Rough figures, taken from calculations and perturbed at random

## monoclinic HfO$_{2}$ [P2$_{1}$/c], Zr–In defect pair (Zr$_{\mathrm{Hf}}$–In$_{\mathrm{Hf}}$)
approximate HSE results
transition level above valence band (0/-1): 0.51 eV

## 4H-SiC, Sc–Sc defect pair (Sc$_{\mathrm{Si}}$–Sc$_{\mathrm{Si}}$)
approximate HSE results
transition level above valence band (-1/-2): 1.14 eV

## theta-Al$_{2}$O$_{3}$, vacancy–vacancy defect pair (V$_{\mathrm{O}}$–V$_{\mathrm{O}}$)
approximate HSE results
transition level above valence band (+2/0): 3.35 eV